Neural-network predictions for materials that may not exist (not simulated directly).

Within ML-DFT (r2SCAN), Zr2NiIn3 (Cm) is found to have a lowest plasmon of 14 eV.